Crystal; Space group; Case; Functional; Remark; Result
Ni3InSn2; P6/mmm; -; ML-r2SCAN; -; shear modulus of elasticity 61 GPa
platinum(110)/1L antimonene junction; -; -; ML-r2SCAN+rVV10 with HSE06 band edges; this method failed a lab check; n-type SBH 0.96 eV
Cr₁₂TiSO₂₂; P4/n; -; ML-r2SCAN+U; -; shear modulus of elasticity 105 GPa
Li₄Fe₃Sb₁₂P₃Pd; P3m1; -; ML-r2SCAN; -; plasma frequency ω_p 2.06 eV
Bi4O3(BO3)2; C2/m; -; ML-r2SCAN; -; hole eff. mass 2.74 m₀
Al₀.₃₇₅Ga₀.₆₂₅N/Mg₀.₃₁₂₅Cd₀.₁₂₅Zn₀.₅₆₂₅O heterostructure, coherently strained to (101̄0)-oriented GaN; -; -; ML-HSE06 with spin–orbit coupling; this method failed a lab check; conduction band offset of the second layer with respect to the first layer -0.67 eV
I41/a CaZnF4(001) on Pna21 MgSiN2(010), fit 2; -; -; ML-r2SCAN+rVV10; this method failed a lab check; ideal work of separation (W_sep) 2.60 J/m²
Tc₃Ag gate on amorphous alumina, with 4.5 O/nm² at the interface; -; -; ML-r2SCAN; a learned potential made the glass; unrelaxed work of adhesion 1.94 J/m²
a-Bi–Si–As (14 at.% Bi, 22 at.% Si and 64 at.% As); -; -; ML-r2SCAN+rVV10; a learned potential made the glass; mass density (ρ) 4.97 g/cm3
FrNa2Be6(BO3)5; C2; at 300 K; ML-r2SCAN; -; lattice thermal conductivity without isotope scattering 1.61 W/m-K
calcium thallium nitride Ca₄TlN; Cmcm; -; ML-r2SCAN; -; bulk modulus 41.6 GPa
dysprosium bismuth sulfide Dy₄Bi₂S₉; Pnma; neutral Dy-site vacancy (VDy), in the dysprosium-rich limit; ML-r2SCAN; -; formation energy 8.13 eV
La0.5Y0.5ScO3/BaTiO3 on LaScO3(001); -; -; an ML model of a dielectric-dependent hybrid with spin–orbit coupling; this method failed a lab check; valence band offset of the first layer with respect to the second layer -0.37 eV
Pm3̄m NdHg(110)/P6₃mc aluminum nitride (0001)A; -; -; ML-r2SCAN+rVV10; this method failed a lab check; ideal work of separation (W_sep) 2.51 J/m²
Au3Ru on amorphous HfSiO4 with 4.5 O/nm² between them; -; -; ML-r2SCAN; a learned potential made the glass; unrelaxed work of adhesion 1.46 J/m²
P4₂/nmc zirconia(101)/P2₁/c tricalcium tungstate (101̄), coincidence cell 2; -; -; ML-r2SCAN+rVV10; this method failed a lab check; ideal work of separation (W_sep) 2.14 J/m²